formula; symmetry; system; theory; remark; result
β-AlxIn1−xGaO3 (x = 0.75)/β-AlGaO3 heterojunction, pseudomorphic on β-Al0.25Ga1.75O3(−201); -; -; an ML model of a dielectric-dependent hybrid with spin–orbit coupling; this method failed a lab check; valence band lineup (β-Al0.75In0.25GaO3 measured from β-AlGaO3) 0.26 eV
Pt3Sn (111) coating on MoN (10−11); -; -; ML-r2SCAN+rVV10; this method failed a lab check; reversible work per unit area to separate the interface into two free surfaces 3.13 J/m2
amorphous B/Si-doped TiO2 (22 cation % B and 2 cation % Si); -; -; ML-r2SCAN; a learned potential made the glass; dielectric constant κ (static) 21.6
BAs (001) contacted by HfGa2; -; -; ML-r2SCAN with HSE06 band edges; this method failed a lab check; electron Schottky barrier 1.12 eV
R-3m AgScO2(11-20) on Pm-3m SrTiO3(110); -; -; ML-r2SCAN+rVV10 with HSE06 band edges; -; valence band lineup (AgScO2 measured from SrTiO3) 0.98 eV
GaIn3Zn8Ca4; Pmma; (001)-oriented surface; ML-r2SCAN; -; *H2O adsorption energy ΔE from r2SCAN -0.78 eV
TiZnAs2O6; Pm; -; ML-r2SCAN; -; directionally averaged lattice thermal conductivity κl at room temperature for a monoisotopic composition (Peierls–Boltzmann equation, r2SCAN) 2.92 W/mK
I-42d CaGeN2(001) on I41/amd TiO2(112); -; -; ML-r2SCAN+rVV10; this method failed a lab check; work per unit area to separate the interface into two free surfaces 2.11 J/m2
Fd-3m MgSc2S4(110) on Fm-3m InTe(110); -; -; ML-r2SCAN+rVV10; this method failed a lab check; work per unit area to separate the interface into two free surfaces 0.62 J/m2
RhTe2/ML WSe2; -; -; ML-r2SCAN+rVV10; -; unrelaxed work of separation W_sep 0.32 J/m2
InPd3Sr2Sb4; P-4m2; -; ML-r2SCAN; -; ωp 3.43 eV
Zn3CaSe4; P-43m; (100)-oriented surface; ML-RPBE; -; E_ads of CO (RPBE) -0.16 eV